Within ML-r²SCAN+rVV10 with HSE06 band edges, the Ir(111) (Fm3̄m)/Sr₂TiO₄(001) (I4/mmm) interface (remark: this method failed a lab check) is found to have an electron Schottky barrier of 0.79 eV.
Within ML-r²SCAN+rVV10 with HSE06 band edges, the Ag(100) (Fm3̄m)/K₂S(111) (Fm3̄m) interface (remark: this method failed a lab check) is found to have an electron Schottky barrier of 1.59 eV.
Within ML-r²SCAN+rVV10 with HSE06 band edges, the Pt(100) (Fm3̄m)/NaCl(100) (Fm3̄m) interface, lattice match 2 (remark: this method failed a lab check) is found to have an electron Schottky barrier of 2.98 eV.
the Cu₃Al(100) (Pmmn)/AlSb(111)A (F4̄3m) interface, lattice match 2 was studied in ML-r²SCAN+rVV10 with HSE06 band edges (remark: this method failed a lab check), where its electron Schottky barrier equals 0.97 eV.